# Machine-learning estimates for materials that may not exist (not first-principles results)

| Formula | Symmetry | System | Theory | Remark | Result |
|---|---|---|---|---|---|
| amorphous Ba55Al39Hf6 oxide | - | - | ML-r2SCAN+rVV10 | a learned potential made the glass | elastic modulus 57 GPa |
| Ti<sub>2</sub>InN MAX phase(10-10) slab | - | - | an ML model of the study of adsorption in HSE06 (starting from r2SCAN+rVV10's structures) | - | O adsorption energy (HSE06) -1.66 eV |
| non-crystalline Si–Sr–Ta–O–N (18.9 at.% Si, 17.7 at.% Sr, 5.5 at.% Ta, 35.3 at.% O and 22.6 at.% N) | - | - | ML-DFT-r2SCAN | a learned potential made the glass | predicted band gap including tail states 2.90 eV |
| cubic CeZr<sub>6</sub>GeO<sub>16</sub> | F-43m | - | ML-DFT-r2SCAN | - | static ε<sub>r</sub> 29.8 |
| hexagonal Cd<sub>4</sub>Pt<sub>9</sub>H<sub>27</sub> | P6/mmm | - | ML-DFT-r2SCAN | - | formation energy from the elements -0.06 eV/atom |
| KCu2PS4 | Pmn21 | (110) surface, from the bulk band edges | ML-DFT-HSE06 | - | ionization potential 4.67 eV |
| KErS<sub>2</sub>(10-14) (R-3m)/BaTiO<sub>3</sub>(100) (P4mm) heterostructure | - | - | ML-r2SCAN+rVV10 with HSE06 band edges | 4f levels left out | valence band offset E<sub>v</sub>(KErS<sub>2</sub>) − E<sub>v</sub>(BaTiO<sub>3</sub>) 1.81 eV |
| Ga3Au2Zn | Cmmm | (010) surface | ML-DFT-r2SCAN | - | WF 4.54 eV |
| tetragonal CaHgMg<sub>2</sub>S<sub>4</sub> | I-42m | - | ML-DFT-r2SCAN | - | isotope-pure κ<sub>ph</sub> at T = 300 K, averaged over directions (BTE, r2SCAN) 2.72 W/mK |
| orthorhombic Ca<sub>2</sub>GeO<sub>4</sub> (calcium orthogermanate) | Imma | - | ML-PBEsol+U | without LO-TO splitting | maximum zone-center phonon frequency (no LO-TO splitting) 702 1/cm |
| monoclinic Bi<sub>9</sub>Mo<sub>2</sub>W<sub>4</sub>Se<sub>3</sub> | Pm | - | ML-r2SCAN+rVV10 | without LO-TO splitting | maximum zone-center phonon frequency (no LO-TO splitting) 297 1/cm |
| tetragonal Bi<sub>2</sub>MgIr<sub>4</sub>Ga<sub>3</sub> | P-4m2 | - | ML-DFT-r2SCAN | - | elastic shear modulus 42.6 GPa |
| Sc<sub>3</sub>Ti–a-HfO<sub>2</sub> interface | - | - | ML-DFT-r2SCAN | a learned potential made the glass | unrelaxed W<sub>sep</sub> 4.35 J/m2 |
| triclinic CaMgP<sub>2</sub>S<sub>4</sub>N<sub>2</sub> | P-1 | - | ML-DFT-r2SCAN | - | m<sub>e</sub>* 1.49 m0 |
| tetragonal SrSnAs<sub>2</sub>(110) slab | I4/mcm | - | ML-r2SCAN+rVV10 | - | γ<sub>surf</sub> 0.70 J/m2 |
| L21 Ni<sub>2</sub>VAl(111) slab | - | - | an ML model of the study of adsorption in HSE06+D4 (starting from r2SCAN's structures) | - | energy of adsorption of CH<sub>3</sub> from the D4-corrected HSE06 hybrid functional -0.04 eV |